Estimates, from a fitted model

Columns: ML-estimated relative permittivity; ML-estimated dielectric constant ε_∞
trigonal Cd2Ge2K2O7 (P-3, #147): 8.3 2.96
Sr2LaSbO6: 17.8 3.77
ErTiNbO6: 25.5 4.88
Br4H6O3Ti: 7.1 3.33
Mg3Se6Y2: 13.0 5.7
Fe0.69Ti1.31O3: 20.1 5.2
MnTlO3: 27.5 7.5
O8Pd3PtY2: 12.4 6.5